About these data: all values are estimated by a machine-learned model of the named method and are neither calculated nor measured. Some random noise has been added.

Applied to the Sn(Si)–Ru(i) pair in zinc-blende Si0.5Ge0.5 (ordered arrangement of the alloy atoms), ML-estimated HSE gives the binding energy (neutral defects, positive means attraction) as about -0.03 eV.
The ML-estimated HSE functional places the binding energy (positive if they attract) (between neutral defects) for a pair made of In on a lattice site and an interstitial Al atom in germanium at about 1.10 eV.
When a carbon–sodium defect pair (C_{Si}–Na_{Si}) in silicon (Si) is treated with ML-estimated HSE, the binding energy (positive if they attract) (between neutral defects) is about 1.32 eV.
If ML-estimated HSE is used for the Zn2Be2V cluster in diamond-cubic Ge (Fd-3m), the resulting total association energy (energy released when the vacancy and all dopants come together, all species neutral) is about 2.9 eV.
Evaluating the stepwise interstitial binding energy for the complex formed when interstitial aluminum joins a single Bi4V defect in diamond cubic elemental silicon (remark: all defects neutral) with ML-estimated HSE gives 1.3 eV.
For reference, the ML-estimated HSE vacancy-dopant cluster binding energy (amount by which the neutral cluster lies below all its isolated neutral parts) for the BeP2V cluster in diamond-cubic Ge (Fd-3m) is 3.7 eV.
We report the ML-estimated HSE pair binding energy for neutral pair from neutral constituents (energy cost of separating the pair) for the Ni(i)-P(Si) complex in elemental silicon as about 0.3 eV.
Method: ML-estimated HSE; property: binding energy (positive if they attract) (between neutral defects); structure: interstitial F neighboring a Se dopant on a Ge site (Fᵢ–Se_Ge) in zinc-blende SiGe (ordered alloy); value: 1.8 eV.
In ML-estimated HSE, the trapping energy (energy released when the neutral cluster binds one more neutral interstitial) associated with the complex formed when a single nickel interstitial joins a dopant-vacancy complex of composition S2V in diamond cubic Si (Fd-3m) is about 2.38 eV.
At the ML-estimated HSE level, the interstitial trapping energy for the complex formed when an interstitial zirconium atom joins a single Be3V defect in diamond cubic silicon (remark: all defects neutral) is about 2.4 eV.
We report the ML-estimated HSE incremental binding energy (separate cluster and interstitial minus the combined complex, all neutral) for the vacancy-centred As2V cluster in diamond cubic Si with an interstitial aluminum atom attached as 5.1 eV.
For the defect in diamond cubic Si (Fd-3m, No. 227) made by adding one hydrogen atom in an interstitial position to a single GeV defect, the ML-estimated HSE sequential binding energy (energy with which the preformed neutral cluster holds one further neutral interstitial) is 2.63 eV.
What does ML-estimated HSE give for the binding energy (positive if they attract) (between neutral defects) of the chromium-platinum pair (Cr_i–Pt_i) in diamond-cubic germanium (Fd-3m, no. 227)? 1.0 eV.
The ML-estimated HSE functional places the incremental interstitial binding energy for diamond-cubic Ge (Fd-3m) containing a single iron interstitial attached to a vacant site bordered by three Bi in substitutional positions (remark: all defects neutral) at 1.2 eV.
The table lists the ML-estimated HSE binding energy (positive if they attract) (between neutral defects) for Mg on Ge's site next to interstitial Ti in diamond-cubic Ge (Fd-3m) as 2.30 eV.
With the ML-estimated HSE functional, the pair binding energy (> 0 is attractive) for neutral defects for a Ca_Si-Bᵢ pair in Si (silicon) works out to 3.4 eV.
Going by ML-estimated HSE, the Eb (neutral pair from neutral constituents, isolated defects minus complex) for Sr_Ge–Hᵢ in α-Ge should be 2.3 eV.
